# Properties predicted by machine learning (not calculations)

Compound, Symmetry, Case, Theory, Result
NaSnSbBr₆, P3m1, -, ML-r²SCAN+rVV10 shifted to the HSE06 gap, refractive index extrapolated to infinite wavelength 2.24
Ba₃SrCaP₂F₄, Cm, -, ML-HSE06, index of refraction 2.13
MgAu₅Ga₄, P4/mmm, -, ML-r²SCAN, interband part of Im ε(ω) at a photon energy of 0.5 eV 97
BaMg2H2F4, P-3, -, ML-r²SCAN+U, DOS effective mass md* of the conduction band 1.34 m0
Rb₂SiTe₃, C2/m, -, ML-r²SCAN+rVV10, TD 117 K
CaY₃Pd₁₂Pt₈, P3m1, -, ML-r²SCAN, imaginary relative permittivity (2nk) at 633 nm 20.7
Cd2AsCl2, P21/c, neutral Cd vacancy, ML-r²SCAN+rVV10, ΔM_tot per vacancy -0.003 μB
Mn2SO6, P-1, -, ML-r²SCAN+U, maximum on-site magnetic moment 3.9 μB